Estimated by a model fitted to DFT

Within estimated r²SCAN+rVV10, cubic BaMoO$_3$(100)/orthorhombic LaInO$_3$(100) (remark: this method failed a lab check: work of separation) is found to have a work of separation of 1.68 J/m².
Within estimated r²SCAN+rVV10, α-Ti$_3$AlC$_2$(0001)/corundum-type Mg$_4$Nb$_2$O$_9$(0001) (remark: this method failed a lab check: work of separation) is found to have a work of separation of 3.03 J/m².
hexagonal TaS$_2$(0001)/rock-salt NiO(100) was studied in estimated r²SCAN+rVV10 (remark: this method failed a lab check: work of separation), where its work of separation equals 1.02 J/m².
Within estimated r²SCAN+rVV10, cubic AlAs(110)/tetragonal SrWO$_4$(001) is found to have a work of separation of 0.95 J/m².
Within estimated r²SCAN+rVV10, hexagonal InGaO$_3$(0001)/trigonal Ho$_2$O$_2$Se(0001) is found to have a work of separation of 1.18 J/m².
Pd(001) in contact with Nb-terminated Nb$_2$AlC(0001) was studied in estimated r²SCAN+rVV10 (remark: this method has passed no lab check, and failed one on pairs that react), where its work of separation equals 5.7 J/m².
monoclinic TaTe$_2$(20$\bar{1}$)/cubic Ta$_3$Al$_2$C(110) was studied in estimated r²SCAN+rVV10, where its work of separation equals 1.43 J/m².
tetragonal Sn(100)/hexagonal YCuO$_2$(11$\bar{2}$0) was studied in estimated r²SCAN+rVV10 (remark: this method failed a lab check: work of separation), where its work of separation equals 0.79 J/m².
tetragonal MnO$_2$(100)/hexagonal Si$_3$N$_4$(11$\bar{2}$0) was studied in estimated r²SCAN+rVV10, where its work of separation equals 2.43 J/m².
Within estimated r²SCAN+rVV10, tetragonal Sn(101)/orthorhombic Co$_2$Si(100) is found to have a work of separation of 3.28 J/m².
tetragonal ZrH$_2$(101)/rhombohedral Ti$_5$Al$_2$C$_3$(0001) was studied in estimated r²SCAN+rVV10, where its work of separation equals 3.03 J/m².
Within estimated r²SCAN+rVV10, cubic LaSe(100)/rock-salt GdSb(100) is found to have a work of separation of 1.69 J/m².